formula; space group; method; static dielectric constant
RbSc3O5; Cmcm, No. 63; ML-B3LYP; 15.5